Machine-learning estimates, not calculations

| crystal | theory | remark | work of separation W_sep [J m-2] |
|---|---|---|---|
| TaNi₂(001) on Sr₂TiO₄(001) | estimated r2SCAN+rVV10 | this method failed a lab check: work of separation | 1.2 |
| Mg(0001) on ZrGe(010) | estimated r2SCAN+rVV10 | - | 1.7 |
| P63/mmc MoSe2(0001) on Fm-3m CaS(100) | estimated r2SCAN+rVV10 | - | 0.4 |
| P42/mnm FeGa3(001) on I-43m Ca4Al6O13(100) | estimated r2SCAN+rVV10 | - | 1.2 |
| V₂C(110) on Ba₂ZrS₄(001) | estimated r2SCAN+rVV10 | this method failed a lab check: work of separation | 1.8 |
| Nb₅Te₄(100) on Pd₂B(010) | estimated r2SCAN+rVV10 | - | 0.9 |
| Fm-3m Mg2Si(110) on P-4m2 HgCdTe2(001) [zincblende (100)] | estimated r2SCAN+rVV10 | - | 0.7 |
| Hf₅Ge₃(0001) on BaF₂(111) | estimated r2SCAN+rVV10 | this method failed a lab check: work of separation | 1.4 |
| I-4 Zr3Te(100) on P4/nmm ThOTe(001) | estimated r2SCAN+rVV10 | this method failed a lab check: work of separation | 1.2 |
| Zr(0001) on ZnPdF₆(0001) | estimated r2SCAN+rVV10 | this method failed a lab check: work of separation | 8.1 |
| MgCu₂(111) on LuPd(111) | estimated r2SCAN+rVV10 | - | 3.4 |
| Fm-3m HgPo(110) on Fm-3m Au(111) | estimated r2SCAN+rVV10 | - | 1.5 |
| CaMg₂Bi₂(10-11) on CaMg₂Sb₂(10-11) | estimated r2SCAN+rVV10 | - | 1.1 |
| NaHF₂(01-12) on Rb₂HgO₂(001) | estimated r2SCAN+rVV10 | - | 0.2 |
| InGaO₃(11-20) on PrOCl(001) | estimated r2SCAN+rVV10 | - | 0.6 |
| InSb(111)B on BeO(0001)A | estimated r2SCAN+rVV10 | - | 0.8 |